These calculated values have been blurred a little, so none is exact

According to approximate HSE06 hybrid DFT, the Va_Hf–F_O pair in ferroelectric orthorhombic HfO₂ (remark: F_O–v_Hf can rearrange into a lower defect; v_Hf(-4) may not be converged; v_Hf can rearrange into a lower defect) has a pair binding energy (F_O⁺ + Va_Hf⁴⁻ -> (F_O–Va_Hf)³⁻, energy cost of separating the pair) of 1.55 eV.